Compound, Symmetry, System, Functional, Result
Cs2Nb2GeN4O10, C2, -, ML-r2SCAN, direction-averaged phonon thermal conductivity of the isotopically pure crystal at 300 K from the Boltzmann transport equation with r2SCAN 0.94 W/m-K
Sc₂TeSe₂, "C2/m, monoclinic", -, ML-r2SCAN+rVV10, direction-averaged phonon thermal conductivity of the isotopically pure crystal at 300 K from the Boltzmann transport equation with r2SCAN 4.3 W/m-K
zircon GdVO₄, -, at a temperature of 300 K, ML-r2SCAN, k_L (no isotope scattering) 8.2 W/m-K
IrSi3As3, P21, temperature: 300, ML-r2SCAN, direction-averaged phonon thermal conductivity of the isotopically pure crystal at 300 K from the Boltzmann transport equation with r2SCAN 23.2 W/m-K
MgCN₂, "R3̄m, rhombohedral", temperature: 300, ML-r2SCAN, direction-averaged phonon thermal conductivity of the isotopically pure crystal at 300 K from the Boltzmann transport equation with r2SCAN 26.5 W/m-K
SrAgScSe3, Pnma, at 300 K, ML-r2SCAN+rVV10, k_L (no isotope scattering) 1.21 W/m-K
RbPaTiO5, P2, temperature: 300, ML-r2SCAN, direction-averaged phonon thermal conductivity of the isotopically pure crystal at 300 K from the Boltzmann transport equation with r2SCAN 2.53 W/m-K
CsPbAsO₄, "Pnma, orthorhombic", at a temperature of 300 K, ML-r2SCAN, k_L (no isotope scattering) 0.67 W/m-K
CaSiO₃, "C2/c, monoclinic", -, ML-r2SCAN, direction-averaged phonon thermal conductivity of the isotopically pure crystal at 300 K from the Boltzmann transport equation with r2SCAN 2.82 W/m-K
CuGeWO₆, "P312, trigonal", temperature: 300, ML-r2SCAN, direction-averaged phonon thermal conductivity of the isotopically pure crystal at 300 K from the Boltzmann transport equation with r2SCAN 4.3 W/m-K
SrGa₂GeSiO₈, "P2₁, monoclinic", at a temperature of 300 K, ML-r2SCAN, k_L (no isotope scattering) 1.95 W/m-K
Sc₂VO₄(AsO₄), "I4̄m2, tetragonal", -, ML-r2SCAN, direction-averaged phonon thermal conductivity of the isotopically pure crystal at 300 K from the Boltzmann transport equation with r2SCAN 4.6 W/m-K
Gd₂MnO₆, "C2/c, monoclinic", at a temperature of 300 K, ML-r2SCAN+U, k_L (no isotope scattering) 2.84 W/m-K
AgMg2GaS4, I-42m, -, ML-r2SCAN+rVV10, direction-averaged phonon thermal conductivity of the isotopically pure crystal at 300 K from the Boltzmann transport equation with r2SCAN 3.3 W/m-K
Na2CaAl2Ga2Ge4O16, P1, at 300 K, ML-r2SCAN, k_L (no isotope scattering) 2.70 W/m-K
Sr₂YBiO₆, "C2/m, monoclinic", at a temperature of 300 K, ML-r2SCAN, k_L (no isotope scattering) 2.75 W/m-K